ML-r2SCAN meta-GGA predicts that the (11-1) face of Sn<sub>2</sub>GeRuS<sub>4</sub> (Cc) (from the bulk band edges) has an ionization potential (IP) of 5.08 eV.